# Properties predicted by machine learning (not calculations)

crystal, space group, case, method, remark, result
amorphous B0.86Sn0.14O1.57, -, -, ML-r2SCAN, a learned potential made the glass, static dielectric constant 4.75
amorphous Zn0.65Ga0.26In0.09O1.18, -, -, ML-r2SCAN, a learned potential made the glass, static dielectric constant 12.6
La5Fe12Sb5AsSe6N4, Amm2, -, ML-r2SCAN+rVV10, -, formation enthalpy -0.74 eV atom⁻¹
BiGa2N3, Cc, -, ML-r2SCAN, -, electronic dielectric constant 8.2
HfTa5C4, C2/m, "neutral Hf monovacancy, hafnium-rich environment", ML-r2SCAN, -, defect formation energy 5.67 eV
Zr4As3, I-43d, -, ML-r2SCAN, -, resistivity ρ at 300 K 111 micro-ohm cm
Sr3TaSb3O, Pnma, -, ML-r2SCAN+rVV10, -, "isotope-pure κph at T = 300 K, averaged over directions (BTE, r2SCAN) 2.41 W/m·K"
amorphous Si0.45Al0.39Li0.16O1.565, -, -, ML-r2SCAN, a learned potential made the glass, static dielectric constant 5.89
CdCoSi, Cmcm, (100)-oriented surface, ML-r2SCAN, -, E_vac − EF 4.36 eV
Fd-3m LaMg2(111)/Pnma LaAsTe(100) interface, -, -, ML-r2SCAN+rVV10, this method failed a lab check, W_sep 1.43 J/m2
amorphous Nb0.97B0.03 (3.262 g/cc), -, -, ML-r2SCAN+rVV10, a learned potential made the glass, ΔEf 0.39 eV atom⁻¹
LiMgSi2B2Rh4, P4/mbm, -, ML-r2SCAN, -, formation enthalpy -0.61 eV atom⁻¹
HfZr5In6, Immm, -, ML-optB86b-vdW, -, predicted E_gap 0.00 eV
Ni7GaSi2, I4/mmm, -, ML-r2SCAN, -, formation enthalpy -0.37 eV atom⁻¹
ThVC2, R-3m, (10-14)-oriented surface, ML-r2SCAN, -, r2SCAN-calculated hydrogen adsorption energy ΔE_H -0.88 eV
Cs3NaS2, Ibam, -, ML-r2SCAN+rVV10, -, "isotope-pure κph at T = 300 K, averaged over directions (BTE, r2SCAN) 0.77 W/m·K"
film of HfPt3 on O-terminated diamond(100), -, -, ML-r2SCAN, -, interfacial energy γ -1.58 J/m2
Ca4In6O12(O2), Fmm2, (311)-oriented surface, ML-r2SCAN, -, γ_surf 1.05 J/m2
arsenene monolayer/Mg(10-10), -, -, ML-r2SCAN+rVV10 with HSE06 band edges, this method failed a lab check, Ec − EF at the interface 0.50 eV
"P6_3/mmc K3P(0001)/R-3c Al2O3(01-12) stack, fit 2", -, -, ML-r2SCAN+rVV10 with HSE06 band edges, -, valence-band edge of K3P above that of Al2O3 4.64 eV
Ag3BiTe3, P21/c, -, ML-r2SCAN, -, ε∞ (r2SCAN) 17.3
Na5Ti2MnS7, Cm, (100) surface, ML-r2SCAN+rVV10, -, valence band maximum below the vacuum level 2.90 eV
amorphous SiO2/HfO2 stack with an oxide layer whose cations are 75% cerium and 25% strontium, -, -, ML-r2SCAN, a learned potential made the glass; this method failed a lab check; the HfO2 is largely crystalline, shift in threshold voltage -0.592 V
amorphous Fe94W6 oxide, -, -, ML-r2SCAN+rVV10, a learned potential made the glass, ΔEf -2.01 eV atom⁻¹
largely disordered NiZr deposited on a-HfSiO4, -, -, ML-r2SCAN, a learned potential made the glass, unrelaxed work of adhesion 2.91 J/m2
amorphous Si0.43La0.3Ta0.27O1.985, -, -, ML-r2SCAN, a learned potential made the glass, formation energy E_f -3.19 eV atom⁻¹
La4CuO2, Cmcm, "neutral O vacancy, O-rich", ML-r2SCAN, -, defect formation energy 6.42 eV
TiZr deposited on a-HfO2, -, -, ML-r2SCAN, a learned potential made the glass; this method failed a lab check, "Φm,eff 3.56 eV"
Ru3Sr deposited on a-ZrO2, -, -, ML-r2SCAN, a learned potential made the glass, unrelaxed work of adhesion 2.42 J/m2
Lu2FeMn3, R-3m, (01-12)-oriented surface, ML-r2SCAN, -, E_vac − EF 3.48 eV
amorphous Ti39Si26Al25Nb10 oxide, -, -, ML-r2SCAN+rVV10, a learned potential made the glass, ΔEf -3.11 eV atom⁻¹
"Fd-3m SrPd2(111)/Fd-3m C(100) contact, fit 2", -, -, ML-r2SCAN+rVV10 with HSE06 band edges, this method failed a lab check, Ec − EF at the interface 4.12 eV